Machine-learning estimates, not calculations

crystal; symmetry; system; theory; migration barrier [eV]
NiSi2; Fm-3m, #225; Si-vacancy-assisted migration of Si-site Ag, fluorite-type; ML-r2SCAN meta-GGA; 1.79